Machine-learning estimates for known or invented materials:

Crystal & Space group & Functional & Cohesive energy (E$_{coh}$) [eV/atom] \\
\hline
MgScNb$_{2}$N$_{5}$ & R3m, No. 160 & ML-DFT-r2SCAN & 6.03 \\
BaSnP$_{2}$ & C2/c, No. 15 & ML-r2SCAN+rVV10 & 3.95 \\